Calculated results with some random noise added

{"formula": "monoclinic HfO2", "case": "Sn substituting for Hf in the first coordination shell of Nb substituting for Hf", "xc": "approximate HSE06", "equilibrium binding energy at the host's own trapped hole's level [eV]": 0.27}
{"formula": "wurtzite AlN", "sg": "P63mc", "case": "Ge on the Al sublattice and the N interstitial on neighbouring sites", "xc": "approximate HSE06", "reaction energy gain for Ge_Al(+1) + N_i(-1) → Ge_Al–N_i(0) [eV]": 0.95}
{"formula": "alpha-Al2O3", "sg": "R-3c", "case": "complex of zirconium substituting for aluminum and zirconium in place of one aluminum atom", "xc": "approximate HSE06", "reaction energy gain for Zr_Al(-1) + Zr_Al(0) → Zr_Al–Zr_Al(-1) [eV]": 2.44}
{"formula": "4H-SiC", "sg": "P63mc", "case": "Ga replacing a Si atom next to a Ga_Si substitution", "xc": "approximate HSE06", "binding energy at E_F = the conduction band's bottom [eV]": -0.58}
{"formula": "CuAu-type InGaAs2", "case": "Sn_In-V_As complex, an ordered alloy", "xc": "approximate HSE06", "pair binding energy at total charge 0 [eV]": -0.15}
{"formula": "quartz (SiO2)", "sg": "P3221", "case": "oxygen interstitial beside tin at a silicon site", "xc": "approximate HSE06", "binding energy evaluated at the conduction band's bottom [eV]": -0.28}
{"formula": "diamond cubic Si", "sg": "Fd-3m", "case": "arsenic substituting for silicon next to zinc replacing a silicon atom", "xc": "approximate HSE06", "binding energy evaluated at the valence band's top [eV]": 1.14}
{"formula": "HfZrO4", "sg": "Pc", "case": "F occupying one O site and the Zr monovacancy side by side, an ordered alloy", "xc": "approximate HSE06", "remark": "F_O–v_Zr can rearrange into a lower defect; v_Zr can rearrange into a lower defect", "binding energy for F_O(+1) + v_Zr(-2) → F_O–v_Zr(-1) [eV]": 0.87}
{"formula": "ZB GaAs", "case": "O_As-H_i pair", "xc": "approximate HSE06", "defect-pair binding energy for O_As(+1) + H_i(-1) → O_As–H_i(0) [eV]": 1.53}
{"formula": "rock-salt MgO", "case": "Na at a site normally held by Mg as a nearest neighbour of a single Mg vacancy", "xc": "approximate HSE06", "binding energy (positive if they attract) (Fermi level at the valence band's top) [eV]": 0.42}
{"formula": "diamond (C)", "case": "B in place of one C atom paired with a vacant C site", "xc": "approximate HSE06", "neutral binding energy [eV]": 3.43}
{"formula": "monoclinic ZrO2", "case": "C at a site normally held by O with the Cl-on-O substitution as its nearest neighbour", "xc": "approximate HSE06", "remark": "a level of C_O–Cl_O may be missing", "binding energy of the neutral pair [eV]": 2.64}
{"formula": "c-In2O3", "case": "C on the O sublattice directly beside a single O vacancy", "xc": "approximate HSE06", "binding energy associated with C_O(+2) + v_O(+1) + 3 e⁻ → C_O–v_O(0) [eV]": 1.41}
{"formula": "orthorhombic Si2N2O", "case": "F_O-V_O pair", "xc": "approximate HSE06", "complex binding energy for total charge +3 [eV]": -1.03}
{"formula": "alpha-Ge", "case": "Ga_Ge-Ga_Ge pair", "xc": "approximate HSE06", "remark": "Ga_Ge–Ga_Ge(-1) may not be converged", "stabilization energy of the pair in Ga_Ge(-1) + Ga_Ge(-1) + h⁺ → Ga_Ge–Ga_Ge(-1) [eV]": -0.33}